According to ML-r²SCAN+rVV10, amorphous Hf62Al20Zr18 oxide (remark: a learned potential made the glass) has a density ρ of 7.8 g cm⁻³.
According to ML-r²SCAN, non-crystalline B<sub>10</sub>Co<sub>72</sub>Ta<sub>18</sub> (remark: a learned potential made the glass) has a density ρ of 11.0 g cm⁻³.
According to ML-r²SCAN+rVV10, amorphous Si58Al42 oxynitride with 43% N (remark: a learned potential made the glass) has a density ρ of 2.9 g cm⁻³.
According to ML-r²SCAN+rVV10, Ag<sub>61</sub>Ga<sub>25</sub>Se<sub>14</sub> glass (remark: a learned potential made the glass) has a density ρ of 7.9 g cm⁻³.
According to ML-r²SCAN, O<sub>89</sub>P<sub>4</sub>Si<sub>7</sub> glass (remark: a learned potential made the glass) has a density ρ of 3.1 g cm⁻³.
According to ML-r²SCAN+rVV10, amorphous Sb58W3Al39 (remark: a learned potential made the glass) has a density ρ of 5.3 g cm⁻³.
According to ML-r²SCAN+rVV10, Hf<sub>0.62</sub>Al<sub>0.38</sub>O<sub>x</sub>N<sub>y</sub> glass (N/(N+O) = 0.16) (remark: a learned potential made the glass) has a density ρ of 7.7 g cm⁻³.
According to ML-r²SCAN+rVV10, Sn<sub>0.55</sub>W<sub>0.45</sub>O<sub>2.45</sub> glass (remark: a learned potential made the glass) has a density ρ of 6.2 g cm⁻³.